ML estimates for possibly hypothetical materials (not simulated directly)

Within ML-r²SCAN, Ba4Pt2In5 (space group P2/m) is found to have a plasma frequency of 3.27 eV.
Within ML-r²SCAN+rVV10, monoclinic Cs2MnTe3 (space group P2_1/m) is found to have a plasma frequency of 1.20 eV.